Output of a DFT surrogate (not simulated directly)

We ran ML-r2SCAN+rVV10 shifted to the HSE06 gap on lanthanum magnesium telluride (La4MgTe7) in Cm and found that its birefringence at a wavelength of 589 nm is 0.19.

We ran ML-r2SCAN shifted to the HSE06 gap on strontium cerium zirconium nitride (Sr3Ce2ZrN6) in C2/m and found that its birefringence at a wavelength of 589 nm is 0.5.

When Mn3CrSi2(PO4)6 in P1 is calculated with ML-r2SCAN+U shifted to the HSE06 gap, the birefringence at a wavelength of 589 nm is 0.3.

We ran ML-r2SCAN shifted to the HSE06 gap on barium hafnium nitride (Ba7HfN6) in Pbcn and found that its birefringence at a wavelength of 589 nm is 0.07.

We ran ML-r2SCAN+rVV10 shifted to the HSE06 gap on NpOBr in R-3m and found that its birefringence at a wavelength of 589 nm is 0.3.

We ran ML-r2SCAN+rVV10 shifted to the HSE06 gap on Rb3Cr2SbTe6 in C2/m and found that its birefringence at a wavelength of 589 nm is 0.8.

When natisite-type Na2TiGeO5 is calculated with ML-r2SCAN shifted to the HSE06 gap, the birefringence at a wavelength of 589 nm is 0.06.

When Ba3Se2S in Immm is calculated with ML-r2SCAN+rVV10 shifted to the HSE06 gap, the birefringence at a wavelength of 589 nm is 0.0021.